Surrogate-model predictions

Fm-3m ScB12(111) on I4/mmm MoSi2(110) was studied in estimated r2SCAN+rVV10, where its interfacial work of separation equals 4.23 J m-2.
Within estimated r2SCAN+rVV10, a zirconium(0001) (P63/mmc)/CuPN2(110) (I-42d) stack (remark: this method failed a lab check: work of separation) is found to have an interfacial work of separation of 4.33 J m-2.
Im-3m Li(100) on R-3m SrZrN2(10-14) was studied in estimated r2SCAN+rVV10 (remark: this method failed a lab check: work of separation), where its interfacial work of separation equals 1.21 J m-2.
a molybdenum monoboride (001) (I41/amd)/magnesium antimonate (100) (P42/mnm) stack was studied in estimated r2SCAN+rVV10 (remark: this method failed a lab check: work of separation), where its interfacial work of separation equals 2.14 J m-2.
a niobium diboride (0001) (P6/mmm)/lithium(111) (Im-3m) stack was studied in estimated r2SCAN+rVV10, where its interfacial work of separation equals 3.46 J m-2.
Pm-3m TiIr3(111) on Pm-3m MgAg(100) was studied in estimated r2SCAN+rVV10, where its interfacial work of separation equals 3.13 J m-2.
Within estimated r2SCAN+rVV10, Pbam PbZrO3(001) on P4/nmm ThOTe(001) is found to have an interfacial work of separation of 0.55 J m-2.
Within estimated r2SCAN+rVV10, a CsS(011) (Immm)/barium hexafluoronickelate(IV) (11-20) (R-3m) stack is found to have an interfacial work of separation of 0.79 J m-2.
Within estimated r2SCAN+rVV10, a Nb3Au(100) (Pm-3n)/calcium molybdate (001) (I41/a) stack (remark: this method failed a lab check: work of separation) is found to have an interfacial work of separation of 2.06 J m-2.
a zirconium(10-10) (P63/mmc)/Cr3C(011) (Pnma) stack was studied in estimated r2SCAN+rVV10, where its interfacial work of separation equals 4.46 J m-2.
a scandium trialuminide (100) (Pm-3m)/cobalt(0001) (P63/mmc) stack was studied in estimated r2SCAN+rVV10, where its interfacial work of separation equals 3.82 J m-2.
a platinum digermanide (010) (Pnnm)/silver sulfate (111) (Fddd) stack was studied in estimated r2SCAN+rVV10 (remark: this method failed a lab check: work of separation), where its interfacial work of separation equals 1.07 J m-2.